C6H4B2O4 (Pbca, No. 61) / ML-r2SCAN+rVV10 shifted to the HSE06 gap / estimated E_onset − E_g: 0.06 eV
Er(TeO3)F (P21/m) / ML-r2SCAN+rVV10 / energy distance from the lowest conduction band to the next: 0.4 eV
MgZn6Ga2 (P2/m) / ML-DFT (r2SCAN) / atomic volume: 16 A^3/atom
Sr5As8 (C2/m, No. 12) / ML-hybrid DFT (HSE06) / bandgap calculated with spin–orbit coupling (SOC): 1.2 eV
Zn3Cu2NiTi2Y (Amm2, No. 38) / ML-DFT (r2SCAN) / ε_2^inter(1 eV): 35
Ag2CrO4 (Fddd), (001) surface / ML-DFT (r2SCAN) / estimated surface band gap: 1.0 eV
FeGa3O6 (R-3, No. 148), point defect Vac_O[0], μ_O at the O-rich limit / ML-DFT (r2SCAN) / Δμ_tot: 0.0 μ_B
Ti2PdIn (Pnma, No. 62) / ML-DFT (r2SCAN) / reflectance at 450 nm: 49 %
NbGaMg2O6 (I4/m, No. 87), point defect Nb_Ga / ML-hybrid DFT (HSE06) (remark: further charges may be stable) / (+1/0) donor level below the conduction band: 0.9 eV
SnLa12Si5 (Immm, No. 71) / ML-DFT (r2SCAN) / magnetic moment per atom: 0.04 μ_B/atom
K3LiCa2O10 (P-421m) / ML-r2SCAN shifted to the HSE06 gap / theoretical maximum power conversion efficiency of a 0.5 μm thick solar cell from direct absorption: 0 %
FeCoScTi (P4mm, No. 99) / ML-DFT (r2SCAN) / maximum plasma frequency: 3.7 eV